film of Pd₂B on InAlAs₂(001)
functional: ML-r2SCAN with HSE06 band edges
remark: this method failed a lab check
electron barrier: 0.6 eV

film of IrGe on zinc oxide (101̄0)
functional: ML-r2SCAN with HSE06 band edges
remark: this method failed a lab check
electron barrier: 0.0 eV

Sc5Si3 on 4H-SiC(0001)
functional: ML-r2SCAN with HSE06 band edges
remark: this method failed a lab check
electron barrier: 1.1 eV

film of ZrGa on aluminum nitride (0001̄)
functional: ML-r2SCAN with HSE06 band edges
remark: this method failed a lab check
electron barrier: 2.7 eV

film of nickel triphosphide on germanium(111)
functional: ML-r2SCAN with HSE06 band edges
remark: this method failed a lab check
electron barrier: 0.5 eV

film of zirconium monohydride on O-terminated diamond(110)
functional: ML-r2SCAN with HSE06 band edges
remark: this method failed a lab check
electron barrier: 3.5 eV

HfNi2Ga on BeTe(001)
functional: ML-r2SCAN with HSE06 band edges
remark: this method failed a lab check
electron barrier: 1.8 eV

film of TiRu on 6H-SiC(0001̄)
functional: ML-r2SCAN with HSE06 band edges
remark: this method failed a lab check
electron barrier: 1.5 eV